Within ML-DFT-r2SCAN, a film of TiAl₃ on ZnTe(110) is found to have an interface energy of 1.13 J/m².
Ni2Si on GaN(10-10) was studied in ML-r2SCAN with HSE06 band edges (remark: this method failed a lab check), where its electron barrier equals 0.95 eV.
An isolated S impurity in hexagonal Hf [P6₃/mmc] was studied in ML-DFT-r2SCAN, where its heat of solution from its element equals -0.46 eV.
The (10-11) surface of rhombohedral FeCrO₂ [R-3m] was studied in ML-r2SCAN+U, where its ionization potential equals 4.02 eV.
Within ML-DFT-r2SCAN, the (2 0 1) surface of tetragonal Nd₃AgGeSe₇ [P4/mbm] (remark: 4f levels left out) is found to have an ionization potential of 5.35 eV.
Ir₂P(110) with a Fe(100) overlayer was studied in ML-r2SCAN+rVV10 (remark: this method failed a lab check), where its work of separation equals 4.32 J/m².
the junction between NaₓAg₁₋ₓNbO₃ (x = 0.5) and BaₓPb₁₋ₓTiO₃ (x = 0.5) on NdGaO₃(001) was studied in an ML model of a dielectric-dependent hybrid+SOC (remark: this method failed a lab check), where its electron barrier from the first layer into the second equals 0.32 eV.
Tl2MoO6 [Aea2] was studied in ML-DFT-HSE06, where its estimated band gap equals 1.67 eV.